* V3Zr3Rh2 (#25): ML-r2SCAN plasma energy ħω_p 2.55 eV
* CaMn2GaPt4Rh2 (#123): ML-r2SCAN plasma energy ħω_p 3.82 eV
* La3Pt3Mg8 (C2/m): ML-r2SCAN plasma energy ħω_p 3.05 eV
* CaLa2Zn (#123): ML-r2SCAN plasma energy ħω_p 2.85 eV
* Np2GaGe2 (#127): ML-r2SCAN plasma energy ħω_p 2.19 eV
* Hf2Zr7TlC8Sb (#160): ML-r2SCAN plasma energy ħω_p 3.36 eV
* KHg (#63): ML-r2SCAN plasma energy ħω_p 3.62 eV
* Ta4Co5Mg (#123): ML-r2SCAN plasma energy ħω_p 3.13 eV
* Ca4Rh3Pd (R-3m): ML-r2SCAN plasma energy ħω_p 5.13 eV
* RhZn8 (#189): ML-r2SCAN plasma energy ħω_p 6.29 eV
* Ca3Cu5Ga6 (#221): ML-r2SCAN plasma energy ħω_p 4.50 eV
* Co5Si3 (#15): ML-r2SCAN plasma energy ħω_p 2.45 eV
* Ti2NiGe (Cm): ML-r2SCAN plasma energy ħω_p 2.60 eV
* La3BaSn3Ge2 (P-62m): ML-r2SCAN plasma energy ħω_p 2.50 eV
* OsPtBeSi (#4): ML-r2SCAN plasma energy ħω_p 2.57 eV
* LaScPdPt (#38): ML-r2SCAN plasma energy ħω_p 4.08 eV